ML-r²SCAN+rVV10 gives the LiC(011)/Na3As(0001) interface (remark: this method failed a lab check) an ideal work of separation of 0.4 J/m^2.